Learned estimates of DFT results

When amorphous Cu88Sc12 oxide is calculated with ML-r²SCAN with HSE06's shift (remark: a learned potential made the glass; this method failed a lab check), the predicted Tauc-plot optical bandgap is 3.3 eV.
When P-3m1 ZrS2(0001) on R-3m NaInSe2(01-12) is calculated with ML-r²SCAN+rVV10 with HSE06 band edges, the band offset VBM(film) − VBM(substrate) is -0.2 eV.
When BaMn3Ge2S3O6 (R-3) is calculated with ML-r²SCAN+rVV10, the predicted energy band gap is 1.0 eV.
When WS₂ monolayer in contact with Mg(101̄0) is calculated with ML-r²SCAN+rVV10, the unrelaxed W_sep is 0.5 J m⁻².